Q: What does ML-r²SCAN give for PH30C28SNO5 (space group P-1) (at 300 K)?
A: The lattice thermal conductivity κl in the c direction is 1.22 W/(m K).